{"formula": "Ti2Tl2PtS4O4", "sg": "C2/m", "xc": "ML-r2SCAN", "K/G": 2.21}
{"formula": "Au2ZrGa", "sg": "I4/mmm", "xc": "ML-r2SCAN", "hydrostatic bulk modulus [GPa]": 140}
{"formula": "Y2NiPd", "sg": "P4/mmm", "xc": "ML-r2SCAN", "P-wave velocity V_P [km/s]": 4.44}
{"formula": "B-terminated ScB2(0001) (aluminium diboride structure) covered by Sc(0001)", "xc": "ML-r2SCAN+rVV10", "remark": "this method failed a lab check", "work of adhesion W_ad (at most 2γ_metal) [J m⁻²]": 2.87}
{"formula": "KMgB3O6", "sg": "C2221", "xc": "ML-r2SCANh", "estimated band gap including spin-orbit coupling [eV]": 6.42}
{"formula": "Tl2MnSnS4", "sg": "Pna21", "xc": "ML-r2SCAN", "largest spin magnetic moment in an atom-centered sphere [μB]": 4.15}
{"formula": "Ca2AgAsS4", "sg": "Fmm2", "case": "bromine replacing sulfur", "xc": "ML-HSE06", "remark": "further charges may be stable", "(+/0) donor level below the conduction band [eV]": 0.74}
{"formula": "cubic HfO2(111)/half-Heusler DyNiSb(110)", "xc": "ML-r2SCAN+rVV10", "minimum distance across the interface d_min [Å]": 2.10}
{"formula": "SrIr4Ge2", "sg": "P42/mnm", "xc": "ML-r2SCAN", "rms Fermi velocity ⟨v_F²⟩^(1/2) [×10⁵ m/s]": 4.00}
{"formula": "CoGa4As", "sg": "I4/mcm", "xc": "ML-r2SCAN", "magnetization M [μB/atom]": 0.000}
{"formula": "InAlSiS4", "sg": "I222", "case": "sulfur-site vacancy, in the growth environment that most promotes this defect", "xc": "ML-r2SCAN+rVV10 with HSE06 band edges", "remark": "further charges may be stable", "formation energy at the VBM for charge state -1 [eV]": 3.88}
{"formula": "Sr14Nb2Ag7Sn8", "sg": "R3m", "xc": "ML-r2SCAN", "reflectivity (633 nm) [%]": 48.2}